1. Hf$_2$La$_3$ (P4/nmm): ML-r²SCAN lowest bulk plasmon energy 11.4 eV
2. CaHf$_4$Fe$_3$Si$_2$Pt$_2$ (P$\bar{4}$m2): ML-r²SCAN lowest bulk plasmon energy 16.9 eV
3. Sr3Rh3Sn (Fmm2): ML-r²SCAN lowest bulk plasmon energy 9.5 eV
4. Y$_3$CaRhIr$_2$Sn$_2$ (Amm2): ML-r²SCAN lowest bulk plasmon energy 13.9 eV
5. YTa2C3 (Immm): ML-r²SCAN lowest bulk plasmon energy 20.1 eV
6. Ba$_2$SnCa$_4$Ge$_3$ (P$\bar{4}$m2): ML-r²SCAN lowest bulk plasmon energy 10.7 eV
7. Sc$_4$CuZn$_2$Ga (R$\bar{3}$m): ML-r²SCAN lowest bulk plasmon energy 13.5 eV
8. RhMnPt$_2$Ga$_2$ (P$\bar{3}$m1): ML-r²SCAN lowest bulk plasmon energy 18.0 eV